Approximate values from a learned model for possibly hypothetical materials:

## MnAu3 in Pmmn
ML-r²SCAN results
plasma frequency: 5.89 eV

## monoclinic PdMgSi<sub>2</sub> in P2<sub>1</sub>/m, monoclinic
ML-r²SCAN results
plasma frequency: 4.86 eV

## Cr2Ni5Ru in Immm
ML-r²SCAN results
plasma frequency: 3.90 eV

## tetragonal Pd<sub>3</sub>V<sub>2</sub>ZrSrSe<sub>8</sub> in I-4m2, tetragonal
ML-r²SCAN results
plasma frequency: 1.02 eV

## tetragonal Pt<sub>7</sub>Ni<sub>5</sub>Cu<sub>7</sub>Ti<sub>2</sub> in P4/m, tetragonal
ML-r²SCAN results
plasma frequency: 3.16 eV

## orthorhombic V<sub>3</sub>Si<sub>5</sub>Ni<sub>5</sub>Bi in Cccm, orthorhombic
ML-r²SCAN results
plasma frequency: 1.91 eV

## La2PdPt2 in Immm
ML-r²SCAN results
plasma frequency: 3.87 eV

## rhombohedral Zn<sub>17</sub>HfMg in R3m, rhombohedral
ML-r²SCAN results
plasma frequency: 4.22 eV